Compound, Space group, Method, Remark, Minimum lattice thermal conductivity [W/(m K)]
Hf6InBi, Pmn21, ML-r2SCAN, "probably metallic, and in good metals electrons carry most of the heat", 0.53